Output of a DFT surrogate for known or invented materials (not first-principles results):

Calculations on tetragonal YSi2(001) deposited on rhombohedral RbLaO2(0001), lattice match 2 with ML-r2SCAN+rVV10 with HSE06 band edges (remark: this method failed a lab check) yield a ΦBn of 4.1 eV.

Calculations on cubic VN(100) deposited on tetragonal MgSb2O6(100) with ML-r2SCAN+rVV10 with HSE06 band edges (remark: this method failed a lab check) yield a ΦBn of -0.1 eV.

Calculations on cubic TaN(100) deposited on cubic CsHgF3(100) with ML-r2SCAN+rVV10 with HSE06 band edges (remark: this method failed a lab check) yield a ΦBn of -0.1 eV.

Calculations on Fm-3m ZrC(100) on F-43m BeS(110) with ML-r2SCAN+rVV10 with HSE06 band edges (remark: this method failed a lab check) yield a ΦBn of 1.8 eV.

Calculations on cubic Nb(110) deposited on monoclinic BiO2(11-1) with ML-r2SCAN+rVV10 with HSE06 band edges (remark: this method failed a lab check) yield a ΦBn of 0.1 eV.

With ML-r2SCAN+rVV10 with HSE06 band edges, we obtain for cubic Nb3Ge(110) deposited on rhombohedral TlBiTe2(10-14) (remark: this method failed a lab check) a ΦBn of -0.2 eV.

Calculations on P4/mbm Nb3B2(100) on Fd-3m MgAl2O4(110) with ML-r2SCAN+rVV10 with HSE06 band edges (remark: this method failed a lab check) yield a ΦBn of 2.8 eV.

With ML-r2SCAN+rVV10 with HSE06 band edges, we obtain for hexagonal LiPd(0001) deposited on LaAuSn(100) (F-43m) (remark: this method failed a lab check) a ΦBn of 0.2 eV.

With ML-r2SCAN+rVV10 with HSE06 band edges, we obtain for hexagonal Mg(10-10) deposited on orthorhombic LaInO3(001) (remark: this method failed a lab check) a ΦBn of 0.9 eV.

With ML-r2SCAN+rVV10 with HSE06 band edges, we obtain for hexagonal Zr(0001) deposited on orthorhombic Na3AgO2(001) (remark: this method failed a lab check) a ΦBn of 0.5 eV.

With ML-r2SCAN+rVV10 with HSE06 band edges, we obtain for cubic LaSn3(110) deposited on orthorhombic BaCu2S2(001) (remark: this method failed a lab check) a ΦBn of 1.2 eV.

With ML-r2SCAN+rVV10 with HSE06 band edges, we obtain for rhombohedral PdCoO2(01-12) deposited on rhombohedral BaSnF6(11-20) (remark: this method failed a lab check) a ΦBn of 1.5 eV.

With ML-r2SCAN+rVV10 with HSE06 band edges, we obtain for cubic NiSi2(110) deposited on hexagonal Li3P(10-10) (remark: this method failed a lab check) a ΦBn of 0.3 eV.

Calculations on Pm-3m NdHg(110) on Fm-3m SrO(100) with ML-r2SCAN+rVV10 with HSE06 band edges (remark: this method failed a lab check; 4f levels left out) yield a ΦBn of 0.6 eV.

Calculations on Im-3m Na(110) on P6/mmm Li3N(10-10) with ML-r2SCAN+rVV10 with HSE06 band edges (remark: this method failed a lab check) yield a ΦBn of 0.5 eV.

With ML-r2SCAN+rVV10 with HSE06 band edges, we obtain for hexagonal La(0001) deposited on orthorhombic PdSe2(001) (remark: this method failed a lab check) a ΦBn of 0.3 eV.

With ML-r2SCAN+rVV10 with HSE06 band edges, we obtain for cubic Rh(100) deposited on cubic TbNiSb(100) (remark: this method failed a lab check; 4f levels left out) a ΦBn of 0.3 eV.

With ML-r2SCAN+rVV10 with HSE06 band edges, we obtain for hexagonal LiPd(10-10) deposited on orthorhombic InBr(010), lattice match 2 (remark: this method failed a lab check) a ΦBn of 0.7 eV.

Calculations on trigonal TiSe2(0001) deposited on rhombohedral BaTiO3(11-20) with ML-r2SCAN+rVV10 with HSE06 band edges (remark: this method failed a lab check) yield a ΦBn of 2.0 eV.

Calculations on Pnma Co2Si(001) on F-43m ZnSe(110) with ML-r2SCAN+rVV10 with HSE06 band edges (remark: this method failed a lab check) yield a ΦBn of 0.7 eV.

With ML-r2SCAN+rVV10 with HSE06 band edges, we obtain for hexagonal Ti2InN(0001) deposited on orthorhombic MoO3(100) (remark: this method failed a lab check) a ΦBn of 0.2 eV.

Calculations on Pm-3n W(100) on P42/mnm GeO2(100) with ML-r2SCAN+rVV10 with HSE06 band edges (remark: this method failed a lab check) yield a ΦBn of 0.0 eV.

Calculations on cubic ZrRh3(100) deposited on tetragonal Ba2TiSi2O8(100) with ML-r2SCAN+rVV10 with HSE06 band edges (remark: this method failed a lab check) yield a ΦBn of 1.2 eV.

With ML-r2SCAN+rVV10 with HSE06 band edges, we obtain for hexagonal Hf(10-10) deposited on cubic Cs2PtCl6(111), lattice match 2 (remark: this method failed a lab check) a ΦBn of 0.6 eV.

Calculations on cubic LaBi(100) deposited on rhombohedral GaBO3(10-14) with ML-r2SCAN+rVV10 with HSE06 band edges (remark: this method failed a lab check) yield a ΦBn of 1.4 eV.

With ML-r2SCAN+rVV10 with HSE06 band edges, we obtain for cubic TiIr3(100) deposited on hexagonal GaN(0001)B, lattice match 3 (remark: this method failed a lab check) a ΦBn of 1.0 eV.

With ML-r2SCAN+rVV10 with HSE06 band edges, we obtain for cubic Ag(100) deposited on rhombohedral Bi2Te3(0001) (remark: this method failed a lab check) a ΦBn of -0.8 eV.

With ML-r2SCAN+rVV10 with HSE06 band edges, we obtain for P6/mmm NbB2(10-11) on P63/mmc MoSe2(0001) (remark: this method failed a lab check) a ΦBn of 0.4 eV.

With ML-r2SCAN+rVV10 with HSE06 band edges, we obtain for cubic HfIr3(100) deposited on monoclinic Y2SiO5(10-1) (remark: this method failed a lab check) a ΦBn of 2.3 eV.

With ML-r2SCAN+rVV10 with HSE06 band edges, we obtain for hexagonal Tb(0001) deposited on cubic SrO(100) (remark: this method failed a lab check; 4f levels left out) a ΦBn of 0.3 eV.

With ML-r2SCAN+rVV10 with HSE06 band edges, we obtain for cubic TiC(100) deposited on cubic GeTe(100) (remark: this method failed a lab check) a ΦBn of 0.5 eV.

With ML-r2SCAN+rVV10 with HSE06 band edges, we obtain for cubic Pd(100) deposited on cubic K2PtCl6(100), lattice match 4 (remark: this method failed a lab check) a ΦBn of 0.6 eV.